glassy In₀.₇₃Mg₀.₂₃Ge₀.₀₄O₁.₄₁ was studied in ML-r²SCAN+rVV10 (remark: a learned potential made the glass), where its E_form equals -1.99 eV/atom.
glassy Mg₀.₅Hf₀.₃₈Zr₀.₀₇La₀.₀₅O₁.₄₈ was studied in ML-r²SCAN+rVV10 (remark: a learned potential made the glass), where its E_form equals -3.39 eV/atom.
glassy Si₀.₈₁Al₀.₁₁Na₀.₀₈O₁.₈₂ was studied in ML-r²SCAN+rVV10 (remark: a learned potential made the glass), where its E_form equals -2.97 eV/atom.
Within ML-r²SCAN+rVV10, glassy La₀.₆₆Te₀.₃₄O₁.₆₇ (remark: a learned potential made the glass) is found to have an E_form of -2.79 eV/atom.
amorphous La74Al26 oxide was studied in ML-r²SCAN+rVV10 (remark: a learned potential made the glass), where its E_form equals -3.60 eV/atom.
Within ML-r²SCAN+rVV10, glassy Fe₀.₃₁Ge₀.₄₄Se₀.₂₅ (remark: a learned potential made the glass) is found to have an E_form of 0.03 eV/atom.
amorphous W50N18Al16Ir16 was studied in ML-r²SCAN (remark: a learned potential made the glass), where its E_form equals -0.03 eV/atom.
Within ML-r²SCAN+rVV10, glassy Zn₀.₄₉Al₀.₁₉La₀.₁₆Bi₀.₁₆O₁.₂₅ (remark: a learned potential made the glass) is found to have an E_form of -2.25 eV/atom.
amorphous Zn88Sn12 oxide was studied in ML-r²SCAN+rVV10 (remark: a learned potential made the glass), where its E_form equals -1.58 eV/atom.
Within ML-r²SCAN+rVV10, glassy In₀.₂₆As₀.₂Se₀.₅₄ (remark: a learned potential made the glass) is found to have an E_form of -0.37 eV/atom.
Within ML-r²SCAN+rVV10, glassy Sn₀.₅In₀.₃₈Ga₀.₁₂Ox (remark: a learned potential made the glass) is found to have an E_form of -1.79 eV/atom.
glassy Ta₀.₅Ti₀.₃₃Zr₀.₁₇O₂.₂₅ was studied in ML-r²SCAN+rVV10 (remark: a learned potential made the glass), where its E_form equals -3.21 eV/atom.
glassy Ca₀.₆₈Mo₀.₀₆N₀.₂₆ was studied in ML-r²SCAN (remark: a learned potential made the glass), where its E_form equals -0.45 eV/atom.
Within ML-r²SCAN+rVV10, amorphous In53Zn25Ga14Sn8 oxide (remark: a learned potential made the glass) is found to have an E_form of -1.76 eV/atom.
amorphous Hf65Si35 oxide was studied in ML-r²SCAN+rVV10 (remark: a learned potential made the glass), where its E_form equals -3.43 eV/atom.
glassy Ga₀.₆₉H₀.₃₁ (1.839 g/cc) was studied in ML-r²SCAN+rVV10 (remark: a learned potential made the glass), where its E_form equals 0.07 eV/atom.
Within ML-r²SCAN+rVV10, glassy In₀.₅₂Ga₀.₃Ti₀.₀₉Al₀.₀₉O₁.₅₅ (remark: a learned potential made the glass) is found to have an E_form of -2.12 eV/atom.
amorphous Al61Ca39 oxide was studied in ML-r²SCAN+rVV10 (remark: a learned potential made the glass), where its E_form equals -3.28 eV/atom.
melt-quenched amorphous Zr₀.₈₇In₀.₁₃ was studied in ML-r²SCAN+rVV10 (remark: a learned potential made the glass), where its E_form equals 0.00 eV/atom.
Within ML-r²SCAN+rVV10, glassy Si-H (7 at.% H, balance Si, 2.238 g/cc) (remark: a learned potential made the glass) is found to have an E_form of 0.27 eV/atom.
melt-quenched amorphous Fe₀.₆₃Ta₀.₂₃Si₀.₁₄ was studied in ML-r²SCAN (remark: a learned potential made the glass), where its E_form equals -0.01 eV/atom.
Within ML-r²SCAN+rVV10, amorphous As30Se48Te22 (remark: a learned potential made the glass) is found to have an E_form of 0.02 eV/atom.
amorphous Zr64Na36 was studied in ML-r²SCAN (remark: a learned potential made the glass), where its E_form equals 0.25 eV/atom.
Within ML-r²SCAN+rVV10, glassy La₀.₇₇Al₀.₂₃O₁.₅ (remark: a learned potential made the glass) is found to have an E_form of -3.61 eV/atom.